Estimates, from a fitted model

For each compound: ML-estimated band gap [electron-volts]; ML-estimated thermal conductivity [W/(m K)]; ML-estimated melting point [K]
TiPd(BrO4)2: 1.99, 2.16, 710
V$_2$BAs$_3$O$_{12}$: 2.38, 3.05, 1100
trigonal Zr$_{0.95}$Nb$_{0.05}$Fe$_{0.17}$Se$_2$ (space group P$\bar{3}$m1, No. 164): 0.34, 1.79, 1600
La7Co3O19: 1.28, 2.32, 1800
In$_3$Er$_3$Ba$_7$Sb$_2$S$_{19}$: 2.53, 0.67, 1400
Hg$_3$ZnAl$_2$S$_7$: 2.45, 0.76, 1100
InSb$_{0.34}$As$_{0.66}$: 0.14, 8.2, 980
ZrK$_2$Se$_3$: 1.86, 1.18, 1200
NaF0.99H0.01: 10.95, 14.3, 1200
Zn$_{0.84}$Co$_{0.16}$S: 2.80, 4.25, 1600
LaTeBr: 1.93, 0.99, 1500
Ba$_3$Li$_2$GePt$_4$S$_{10}$: 1.70, 1.09, 1300
CrTi$_6$K$_3$O$_{15}$: 2.43, 2.14, 1700
Pd$_4$Hg$_2$Sr$_6$Cl$_4$O$_{17}$: 1.88, 1.56, 1200
ZnO0.5Te0.5: 1.59, 3.30, 1400
trigonal Zr$_{0.99}$Hf$_{0.01}$S$_{0.97}$Se$_{1.03}$ (space group P$\bar{3}$m1, No. 164): 1.35, 6.0, 1600